Output of a DFT surrogate:

formula  space group  case  functional  remark  result
monolayer WSSe (Se side down) on Ir(100)  -  -  ML-r2SCAN+rVV10  -  work of separation without relaxation 1.41 J m-2
ordered Mg₀.₂₅Cd₀.₇₅S  P4̄3m  Ni(Mg), Δμ at the growth limit of lowest defect ΔH_f  ML-r2SCAN+rVV10 with HSE06 band edges  further charges may be stable  formation energy (E_F = E_g/2) 0.57 eV
monolayer ZrNCl on MoSi2(110)  -  -  ML-r2SCAN+rVV10  -  work of separation without relaxation 0.40 J m-2
In (101)/YF₃ (010) stack  -  -  ML-r2SCAN+rVV10  this method failed a lab check  ideal work of separation 0.27 J m-2
interface of LaGa₀.₅Y₀.₅O₃ with LaAl₀.₂₅Sc₀.₇₅O₃, coherently strained to (001)-oriented BaSn₀.₅Ti₀.₅O₃  -  -  an ML model of a dielectric-dependent hybrid + SOC  this method failed a lab check  conduction band lineup (LaAl₀.₂₅Sc₀.₇₅O₃ measured from LaGa₀.₅Y₀.₅O₃) -0.48 eV
HPZn₄  P321  -  ML-HSE06  -  predicted band-gap energy 0.14 eV
NaZn₂AlO₄  Pmn2₁  -  ML-HSE06  -  formation enthalpy -2.09 eV per atom
ScMn₂Ir₅(100) surface  I4/mmm  -  ML-r2SCAN  -  work function Φ 4.40 eV